| compound | space group | theory | remark | result |
|---|---|---|---|---|
| hexagonal Zr$_3$TiC$_2$(10-10) | P6$_3$/mmc | ML-r2SCAN meta-GGA | - | r²SCAN ΔE$_{ads}$(O) -3.69 eV |
| monoclinic AsTe$_2$(11-2) | C2/m | ML-r2SCAN+rVV10 | - | specific surface energy 0.27 J/m2 |
| hexagonal Pt$_2$Cu$_3$Al | P6$_3$/mmc | ML-r2SCAN meta-GGA | - | incompressibility 195 GPa |
| orthorhombic SrAg$_2$F$_4$ | Cmmm | ML-r2SCAN meta-GGA | - | shear elastic modulus 10.4 GPa |
| Ac5Hf6O18 | C2/c | ML-r2SCAN meta-GGA | - | estimated E$_{gap}$ 0.05 eV |
| cubic zinc metaborate | Fd-3m | ML-r2SCAN meta-GGA | without LO-TO splitting | maximum zone-center phonon frequency (no LO-TO splitting) 1079 cm-1 |
| Ti$_2$Pd/AlSb(110) metal-semiconductor junction | - | ML-r2SCAN with HSE06 band edges | this method failed a lab check | E$_c$ − E$_F$ at the interface 0.81 eV |
| crystalline Mo$_3$Ru gate electrode on Al$_2$O$_3$, with 2 O/nm² at the interface | - | ML-r2SCAN meta-GGA | a learned potential made the glass; this method failed a lab check | metal gate effective work function 4.47 eV |
| monoclinic NdY$_7$O$_{12}$ | C2/c | ML-r2SCAN meta-GGA | - | orientation-averaged linear expansion coefficient α(300 K) 6.6 ppm/°C |
| Pb(001) on LaAlO3(10−10) (rhombohedral perovskite structure) | - | ML-r2SCAN+rVV10 | this method failed a lab check | separation work 0.44 J/m2 |
| Ta(110) on In2O3(110) (bixbyite structure) | - | ML-r2SCAN+rVV10 with HSE06 band edges | - | E$_c$ − E$_F$ at the interface -0.61 eV |
| TbHfF7 | P21 | ML-r2SCAN meta-GGA | - | enthalpy of formation -3.92 eV per atom |